Q: What does ML-r2SCAN+rVV10 give for P63/mmc Cr2AlC(0001) on Ama2 Sr2GeSe4(100) (remark: this method failed a lab check)?
A: The W_sep is 2.11 J/m2.

Task: estimate the ML-r2SCAN+rVV10 result for amorphous Sn7Ag6Se87 (at.%) (remark: a learned potential made the glass).
Answer: formation energy relative to the pure elements 0.03 eV per atom

Q: What does an ML model of a dielectric-dependent hybrid+SOC give for β-AlIn0.25Ga0.75O3/β-AlGaO3 on β-Al1.25Ga0.75O3(001) (remark: this method failed a lab check)?
A: The conduction band lineup (second layer measured from the first layer) is 0.49 eV.

Task: estimate the ML-r2SCAN result for GeTi2Ga2 [P4/mbm].
Answer: rigidity modulus 72 GPa

Task: estimate the ML-PBEsol result for ScZr5N6 [P2/m].
Answer: ΔE_f -1.98 eV per atom

Q: What does an ML model of a learned potential give for amorphous (SiO2)0.726(La2O3)0.274?
A: The ρ is 4.21 g/cm3.

Q: What does ML-r2SCAN with HSE06's shift give for amorphous Ge54Sb15Te24Si7 (remark: a learned potential made the glass; this method failed a lab check)?
A: The predicted band gap energy by the Tauc method is 0.36 eV.

Q: What does ML-r2SCAN on a learned potential's paths give for migration of the Sr vacancy in Sr2CuO3 [Immm] (ion charge: 2, path: the easiest)?
A: The activation barrier for hopping is 1.46 eV.

Q: What does ML-r2SCAN with hybrid band edges give for a Si channel with a Zr0.9Hf0.1O2 dielectric (remark: a learned potential made the glass; this method failed a lab check)?
A: The conduction band offset (insulator relative to the semiconductor) is 1.11 eV.

Task: estimate the ML-r2SCAN result for KCoSi2O6 [I-42d].
Answer: compression modulus 53 GPa

Task: estimate the ML-r2SCAN result for amorphous Sn67Zr20Zn13 oxide (remark: a learned potential made the glass).
Answer: static dielectric constant ε_0 16.0

Q: What does ML-r2SCAN give for amorphous Ti71Ta29 oxynitride with 24% N (remark: a learned potential made the glass)?
A: The predicted electronic gap counting tail states is 2.23 eV.

Q: What does ML-r2SCAN give for FrPH4 [Cmcm]?
A: The m_h is 1.04 mₑ.

Task: estimate the ML model of a learned potential result for amorphous Ge17Si6Te54Se23 (at.%).
Answer: ρ 4.79 g/cm3

Q: What does an ML model of a learned potential give for amorphous Si0.64Mg0.36O1.474N0.111?
A: The ρ is 2.54 g/cm3.

Task: estimate the ML-r2SCAN+rVV10 with HSE06 band edges result for monolayer MoSSe (S side down)/Sn(101) (remark: this method failed a lab check).
Answer: n-SBH 0.38 eV

Q: What does an ML model of a learned potential give for amorphous (SiO2)0.592(La2O3)0.225(Al2O3)0.127(Y2O3)0.056?
A: The ρ is 4.10 g/cm3.

Task: estimate the ML-r2SCAN result for Fe2ZrO5 [C2/c] (remark: without LO-TO splitting).
Answer: highest optical phonon frequency at Γ 739 cm-1

Task: estimate the ML-r2SCAN result for Ti3N2(40-1) surface [C2/m].
Answer: surface energy σ 2.03 J/m2

Task: estimate the ML-HSE06 result for F on O's site in GaVO4 [Cmcm] (remark: further charges may be stable).
Answer: (0/+1) thermodynamic transition level above the valence band edge 2.72 eV

Task: estimate the ML-r2SCAN+rVV10 result for Mn9H8I2O6 [P-1].
Answer: electron effective mass 2.35 mₑ

Q: What does ML-r2SCAN+rVV10 give for Zn3BeSe4(100) surface [P-43m] (from the bulk band edges)?
A: The ionisation energy is 5.59 eV.

Q: What does ML-r2SCAN give for ZnInPS [R3m]?
A: The predicted E_g is 1.28 eV.

Q: What does ML-r2SCAN give for the (10-17) surface of Mn6Fe2SnGe3Pd20 [R-3m]?
A: The workfunction is 4.57 eV.